# A fitted model's guesses for real and hypothetical materials (not simulated directly)

According to ML-r²SCAN+rVV10 with HSE06 band edges, the NaF(100) (Fm-3m)/SrF2(110) (Fm-3m) heterojunction, coincidence cell 3 has a hole barrier from NaF into SrF2 of 0.36 eV.